# Values estimated by a neural network for materials that may not exist (not calculations)

Compound & Symmetry & Case & Theory & Surface formation energy [J m⁻²] \\
\hline
boron arsenate (BAsO₄) & I4̄ & (100)-oriented surface & ML-r2SCAN & 0.8 \\
(110) Al₃GaSb₂As₂ surface & C2 & - & ML-r2SCAN+rVV10 & 0.9 \\
ZnSc2GeO6 & R3 & (0001) surface & ML-r2SCAN & 0.9 \\
Hf4RhTe & P-62m & (10-10) surface & ML-r2SCAN+rVV10 & 1.6 \\
FeCu2In2 & C2/m & (010) surface & ML-r2SCAN+rVV10 & 1.3 \\
(100) AlPd₂Ag₅ surface & Pbam & - & ML-r2SCAN & 1.2 \\
Ti5TaAlNiO & Pmn21 & (100) surface & ML-r2SCAN & 2.2 \\
(100) Pt₃Sr₂ surface & Cmcm & - & ML-r2SCAN & 0.9 \\
nickel bismuthide (NiBi) & Pmma & (001)-oriented surface & ML-r2SCAN+rVV10 & 0.4 \\
(100) MnKTeCl surface & Pmma & - & ML-r2SCAN & 0.2 \\
(110) Cu₄MgHg₇Ge₄ surface & P4̄3m & - & ML-PBEsol & 0.5 \\
(210) RuSb surface & Pnma & - & ML-r2SCAN & 1.2 \\
Y2Pd3AuSn4 & P-4m2 & (001) surface & ML-r2SCAN & 1.1 \\
(111) ordered Hf₂.₅Ti₂.₅Si₃ surface & Amm2 & - & ML-r2SCAN & 2.2 \\
Cu36InSi17C18 & P-6m2 & (10-11) surface & ML-r2SCAN & 1.2 \\
(0001) Pt₃NiCo₂ surface & P3̄m1 & - & ML-r2SCAN & 1.3 \\
Pb8Zr15TeO48 & P1 & (110) surface & ML-r2SCAN & 1.1 \\
(110) Cd₄Na₃SbS₈ surface & P4̄3m & - & ML-r2SCAN+rVV10 & 0.5 \\
(100) Pd₃Nb surface & Pm3̄m & - & ML-r2SCAN & 1.7 \\
BeZn4O4S & R3m & (11-23) surface & ML-r2SCAN+rVV10 & 1.3 \\
AgPd5Sb & P4/mmm & (212) surface & ML-r2SCAN & 1.3 \\
SnBiP & C2/m & (201) surface & ML-r2SCAN+rVV10 & 0.4 \\
(110) CuPtHf surface & Cmcm & - & ML-r2SCAN & 1.9 \\
(001) Ni₄SrBaAs₄O₁₆ surface & C2 & - & ML-r2SCAN+U & 0.8 \\